Values estimated by a neural network for real and hypothetical materials (not calculations)

With ML-r2SCAN meta-GGA, we obtain for Cu5Sn (C2/m) a logarithmic derivative of the magnetic moment with respect to volume of 1.4.
Calculations on AsBaMoO6 (P312) with ML-r2SCAN and HSE06 yield a hydrostatic charge coefficient d_h (absolute value) of 0.0 pC/N.